Estimated by a model fitted to DFT

| formula | theory | remark | W<sub>sep</sub> [J m-2] |
|---|---|---|---|
| F-43m Li2AgSb(100) on Pm-3m BaSnO3(100) | ML-estimated r²SCAN+rVV10 | - | 1.9 |
| Fm-3m ScS(100) on I4/mmm Gd2BiO2(101) | ML-estimated r²SCAN+rVV10 | - | 1.1 |
| monoclinic molybdenum dioxide (100) on a tetragonal RbAgO (110) substrate | ML-estimated r²SCAN+rVV10 | this method failed a lab check: work of separation | 1.1 |
| orthorhombic platinum digermanide (010) on a cubic lead selenide (110) substrate | ML-estimated r²SCAN+rVV10 | this method failed a lab check: work of separation | 0.9 |